Rough figures, taken from calculations and perturbed at random

approximate HSE run on CuAu-I ordered InGaAs2, S-H pair (S(As)–H(i)), alloy in an ordered configuration finished: Eb (energy cost of separating the pair) for S(As)[+] + H(i)[+] + 2 e⁻ ⇌ (S(As)–H(i))[0] = 0.44 eV
approximate HSE run on silicon, P-vacancy complex (P(Si)–V(Si)) finished: Eb (energy cost of separating the pair) for P(Si)[+] + V(Si)[−] ⇌ (P(Si)–V(Si))[0] = 1.03 eV
approximate HSE run on alpha-aluminum oxide, Zr-H pair (Zr(Al)–H(i)) finished: Eb (energy cost of separating the pair) for neutral pair from neutral constituents = 3.31 eV
approximate HSE run on gallium(III) arsenide, N-vacancy pair (N(As)–V(Ga)) finished: (2−/3−) defect level above the top of the valence band = 0.54 eV